{"formula": "K2TeO3", "sg": "P21/c", "case": "interstitial O, in the growth that favours it most", "xc": "ML-r2SCAN+rVV10 with HSE06 band edges", "remark": "further charges may be stable", "formation energy with Fermi level in mid gap [eV]": 1.1}
{"formula": "Ca2SiS4", "sg": "Pnma", "case": "Al on Si's site, in the growth that favours it most", "xc": "ML-r2SCAN with HSE06 band edges", "remark": "further charges may be stable", "formation energy with Fermi level in mid gap [eV]": -0.1}
{"formula": "monoclinic Ag2SiGeTe2S2", "sg": "C2", "case": "interstitial Ir", "xc": "an ML model of the study of a defect (r2SCAN+rVV10, against HSE06's band edges)", "remark": "further charges may be stable", "defect's formation energy in mid-gap, under the growth that favours it [eV]": 3.0}
{"formula": "rhombohedral manganese metagermanate (MnGeO3)", "sg": "R-3", "case": "substitutional Al impurity at the Mn site, in the growth that favours it most", "xc": "ML-r2SCAN with HSE06 band edges", "remark": "further charges may be stable", "formation energy with Fermi level in mid gap [eV]": 0.9}
{"formula": "monoclinic barium orthogermanate (Ba2GeO4)", "sg": "P2_1/m", "case": "substitutional K impurity at the Ba site, in the growth that favours it most", "xc": "ML-r2SCAN+rVV10 with HSE06 band edges", "remark": "further charges may be stable", "formation energy with Fermi level in mid gap [eV]": -0.4}
{"formula": "rhombohedral copper(I) thiocyanate (CuSCN)", "sg": "R3m", "case": "interstitial H", "xc": "an ML model of the study of a defect (r2SCAN, against HSE06's band edges)", "remark": "further charges may be stable", "defect's formation energy in mid-gap, under the growth that favours it [eV]": 0.8}
{"formula": "orthorhombic Hf3O3N2", "sg": "Cmcm", "case": "N vacancy defect", "xc": "an ML model of the study of a defect (r2SCAN, against HSE06's band edges)", "remark": "further charges may be stable", "defect's formation energy in mid-gap, under the growth that favours it [eV]": 1.7}
{"formula": "rhombohedral barium hexafluorogermanate (BaGeF6)", "sg": "R-3m", "case": "substitutional K impurity at the Ba site, in the growth that favours it most", "xc": "ML-r2SCAN with HSE06 band edges", "remark": "further charges may be stable", "formation energy with Fermi level in mid gap [eV]": -1.4}
{"formula": "SrGa2Te4", "sg": "Cc", "case": "Ga vacancy, in the growth that favours it most", "xc": "ML-r2SCAN+rVV10 with HSE06 band edges", "remark": "further charges may be stable", "formation energy with Fermi level in mid gap [eV]": 1.4}
{"formula": "triclinic CuGe12Si16P3", "sg": "P1", "case": "interstitial H", "xc": "an ML model of the study of a defect (r2SCAN, against HSE06's band edges)", "remark": "further charges may be stable", "defect's formation energy in mid-gap, under the growth that favours it [eV]": 1.2}
{"formula": "Ca7Sc2O10", "sg": "Cmcm", "case": "O vacancy, in the growth that favours it most", "xc": "ML-r2SCAN with HSE06 band edges", "remark": "further charges may be stable", "formation energy with Fermi level in mid gap [eV]": -1.0}
{"formula": "cubic GeSi7", "sg": "P-43m", "case": "Ge vacancy defect, in the growth that favours it most", "xc": "ML-r2SCAN with HSE06 band edges", "remark": "further charges may be stable", "formation energy with Fermi level in mid gap [eV]": 4.2}